Estimates, from a fitted model

# ML-estimated specific resistance [μΩ-cm]; ML-estimated nanoindentation hardness [GPa]; ML-estimated highest phonon frequency ω_max [cm⁻¹]
intermetallic Eu₅Au₄ | 74 1.37 120
intermetallic CaPd₁.₉₇Au₁.₈₄Rh₀.₁₆ (I4/mmm, tetragonal) | 14.8 2.69 220
silver arsenide (Ag₂As) | 51 1.10 170
Sr(CuSb₃)₄ | 142 3.38 180
PTm | 55 6.8 240
zinc copper antimonide (ZnCu₂Sb) | 16.0 3.05 190